Machine-learning estimates (not simulated directly).

[ML-r2SCAN+rVV10 with HSE06 band edges] Fd-3m MgAl2O4(100) on I41/amd ZrSiO4(110), fit 2: valence band offset ΔE_v (positive if lower in ZrSiO4) = -0.02 eV